monoclinic ordered Mg0.5Zn0.5S (space group Cm), at 300 K by ML-DFT-r2SCAN -> median mean free path of heat carriers 150 nm
tetragonal magnesium calcium sulfide MgCaS2 (space group P-4m2) by ML-DFT-HSE06 -> reflectance R (hν < Eg) 0.10
As2O5(100) covered by Sr4P2O(001) by ML-r2SCAN+rVV10 -> interfacial dipole -2.6 eV
LiH3As2O7 (space group P-1) by ML-r2SCAN and HSE06 -> optical anisotropy Δn 0.05